Calculated results with some random noise added

| compound | space group | case | functional | remark | result |
|---|---|---|---|---|---|
| m-HfO2 | - | complex of substitutional tin on the hafnium site and substitutional barium on the hafnium site | approximate HSE06 | the host may rearrange around Ba_Hf–Sn_Hf(0) | transition level above valence band (0/-1) 1.84 eV |
| 4H-SiC | - | complex of substitutional sulfur on the carbon site and substitutional boron on the carbon site | approximate HSE06 | - | transition level above valence band (+1/0) 3.15 eV |
| diamond cubic Si | Fd-3m | Au on Si's site next to interstitial Si | approximate HSE06 | Au_Si–Si_i(+1) has rearranged away from the named sites | transition level above valence band (+1/-1) 0.3 eV |
| alpha-quartz GeO2 | - | complex of interstitial hydrogen and substitutional hafnium on the germanium site | approximate HSE06 | the host may rearrange around Hf_Ge–H_i(-1) | transition level above valence band (+1/-1) 4.75 eV |